Ca3C3Te [P-6m2]
functional: ML-r²SCAN
vibrational free energy (100 K): 61.5 meV/atom

tetragonal La₅Pd [P4/mmm, #123]
functional: ML-r²SCAN
interband ε2 (3 eV): 9.0

tetragonal VZn₈ [I4/mmm, #139]
functional: ML-r²SCAN
lead of parallel spins over the best other order: -48 meV per magnetic atom

Ba2MnCu3As4 [P-4m2]
functional: ML-r²SCAN
largest spin moment within a sphere: 4.05 μB

triclinic C₁₂H₁₀Br₂N₂Mg [P1̄, #2]
functional: ML-r2SCAN+rVV10
universal anisotropy index: 5.3

TlAsCl4 [P21/m]
functional: ML-r2SCAN with spin–orbit coupling
valence spin splitting: 0.00 meV

KNaS [Pnma]
functional: ML-r2SCAN+rVV10
distance to the next valence band: 0.003 eV

tetragonal Sr₂In₄Ga₂SiSn [I4̄2m, #121]
functional: ML-r²SCAN
interband ε2 (1.5 eV): 27.6

monoclinic BaP₅ [P2₁, #4]
functional: ML-r2SCAN shifted to the HSE06 gap
efficiency of an ideal solar cell 0.5 μm thick by direct absorption: 25.0 %

rhombohedral In₉Cu₈Ag₄ [R3, #146]
functional: ML-r²SCAN
interband ε2 (1.5 eV): 39.7

monoclinic BaHf₂S₄ [P2₁/m, #11]
functional: ML-r²SCAN
elastic constant (C33): 103 GPa

Rb3Nb6SCl17 [C2/c]
functional: ML-r2SCAN+rVV10 shifted to the HSE06 gap
efficiency of an ideal solar cell 0.5 μm thick by direct absorption: 23.1 %

monoclinic LiVI₃ [C2/m, #12]
functional: ML-r2SCAN+U shifted to the HSE06 gap
estimated onset above band gap: 0.190 eV

LiCoCr4S8 [P31m]
functional: ML-r²SCAN
spin polarisation at Fermi level: 100 %

cubic Pb₂Bi₂O₇ [Fd3̄m, #227]
functional: ML-r²SCAN
mean longitudinal polar phonon: 46.5 meV

orthorhombic Co₂Rh₂Si [Fmm2, #42]
functional: ML-r²SCAN
interband ε2 (0.75 eV): 56

rhombohedral NaTlAl₂Cl₈ [R3̄, #148]
functional: ML-r2SCAN+rVV10 shifted to the HSE06 gap
birefringence at long wavelengths: 0.0040

BiCoO3 [Pna21]
functional: ML-r²SCAN
largest longitudinal e: 3.31 C/m²

orthorhombic CsAg [P2₁2₁2₁, #19], at 300 K
functional: ML-r2SCAN+rVV10
frequency below which heat is carried (90%): 45.2 cm-1

tetragonal Sr₈In [I4/mmm, #139]
functional: ML-r²SCAN
states at the Fermi level: 0.75 per eV per atom

tetragonal CsMgZnFe₄P₁₃ [P4mm, #99], neutral Zn vacancy
functional: ML-r²SCAN
change of the net moment by a vacancy: 0.014 μB

LaPtIn2Sn [I4mm]
functional: ML-r²SCAN
remark: probably metallic, and in good metals electrons carry most of the heat
minimum lattice thermal conductivity: 0.482 W/(m K)

triclinic Sc₂Te₂S₂O₁₃ [P1̄, #2]
functional: ML-r2SCAN shifted to the HSE06 gap
onset of direct absorption at 1 per μm: 5.46 eV

orthorhombic Ca₈Rh₂Au₃ [Cmmm, #65]
functional: ML-r²SCAN
cohesive energy: 3.46 eV/atom

AgZn3GaS5 [P1], Al on Zn's site
functional: ML-HSE06
remark: further charges may be stable
transition level below conduction band (+1/0): 0.02 eV

CH4Te2 [P4mm]
functional: ML-r2SCAN+rVV10
cohesive energy with spin-orbit coupling: 3.10 eV/atom

orthorhombic Pd₃CuIn₂ [Ibam, #72]
functional: ML-r²SCAN
reflectance (633 nm): 63.5 %

orthorhombic TaRhGa [Pnma, #62]
functional: ML-r²SCAN
resistivity times mean free path along best axis: 9.5 ×10⁻¹⁶ Ω m²

trigonal Nb₃MgZn₈ [P3m1, #156]
functional: ML-r²SCAN
interband ε2 (1 eV): 42.7

orthorhombic CrFe₂Pt₃ [Cmmm, #65]
functional: ML-r²SCAN
resistivity times mean free path: 13.7 ×10⁻¹⁶ Ω m²

monoclinic Ba₅Ti₂N₆ [C2/c, #15]
functional: ML-r2SCAN shifted to the HSE06 gap
onset of direct absorption at 1 per μm: 2.69 eV

tetragonal La₂Hf₂O₅Se₂ [I4/mmm, #139]
functional: ML-r2SCAN+rVV10
cohesive energy with spin-orbit coupling: 7.02 eV/atom